Estimates, from a fitted model

Columns: ML-estimated formation enthalpy [eV/atom]; ML-estimated shear modulus [gigapascals]
In7 Si3 0.02 19.4
Br3 Rh1 -0.59 13.4
Ga1 K1 -0.18 8.3
CeTe6As5 -0.38 21.5
P5 Rb12 [I4/m] -0.44 7.1
Bi2 Se4 Sr1 -0.8 21.4
Cl6 K1 Rb2 Tb1 -2.4 8.5
Ho1 Pt1 -1.2 39.4
La7FeSi6O24 -3.5 56
Co2 Ga1 Pd1 -0.29 59
TbBr0.3Cl0.7O -3.4 35.4
GaFe3O6 -1.8 78
F7 Sr2 Y1 -4.3 37.4
H2 Pd1 -0.03 30.5
Cu1 O3 Yb1 -2.1 63
Er3 P2 -1.5 44.4
Hf0.04Ti0.96P1.33 -1.1 80
LiRbTe [I4/mmm] -1.2 11.2
NbGe -0.48 90
As3 Ba7 O2 -1.7 22.1
Ni1 S1 Sb4 [Cmcm] -0.22 28.3
Lu2Si2S7 -1.5 25.8
Cd1 Ge1 Pt2 -0.39 42.8
Tb3 Te4 -1.6 28.6